rhombohedral InAg12Zn6 in #148 by ML-r²SCAN -> ρ × λ (worst axis) 13 ×10⁻¹⁶ Ω m²
cubic Sc12Ni6Ga in #204 by ML-r2SCAN+rVV10 -> energy of the lowest non-ferromagnetic order relative to the ferromagnetic state 5 meV per magnetic atom
Ba2ScGaTe5 in Cmc21 by ML-r2SCAN+rVV10 -> estimated change in the smallest direct energy gap per unit volumetric strain 1.0 eV
orthorhombic RbSmSiS4 in #19 by ML-r2SCAN+rVV10 and r2SCAN -> maximum piezoelectric strain constant in shear 2.9 pC/N
Y2SnC in P63/mmc by ML-r²SCAN -> interband contribution to ε2 at 1.25 eV 14
rhombohedral CaLa2VO6 in #148 by ML-r2SCAN+U shifted to the HSE06 gap -> Vd 23
orthorhombic BiSnO(TlO3) in #62, at 300 K by ML-r²SCAN -> median phonon scattering time for heat-carrying modes 6 ps
orthorhombic strontium orthogermanate in #74, at 300 K by ML-r²SCAN -> frequency below which phonons contribute 90% of κL 212 cm⁻¹
monoclinic Ba2Zr7Mn21Pt in #12 by ML-r²SCAN -> dip position in the reflection spectrum 459 nm
hexagonal Sc3NiCu3Si2 in #189 by ML-r²SCAN -> Young's modulus 175 GPa
tetragonal MgCaLa2 in #99 by ML-r²SCAN -> ωp,max 3.0 eV
MgZnSe2 in R3m by ML-HSE -> normal-incidence reflectivity from ε∞ 0.15
orthorhombic I10H8ClP in #29 by ML-r2SCAN+rVV10 shifted to the HSE06 gap -> refractive index for 589 nm light polarised parallel to the c-axis 2.4
rhombohedral Y6Sc28Pt7Se19S8 in #166 by ML-r²SCAN -> R(650 nm) 41 %
triclinic ErB4H9 in #2 by ML-r2SCAN and r2SCAN+rVV10 -> optical polarizability 14 Å³ per formula unit